Formula & Space group & Functional & Result \\
\hline
KSr2Cl5 & P21/c & ML-r²SCAN & predicted band gap 6.0 eV \\
Fm-3m NaCl(100) on P4bm Ba2TiSi2O8(100) & - & ML-r2SCAN+rVV10 with HSE06 band edges & valence offset (film less substrate) 0.3 eV \\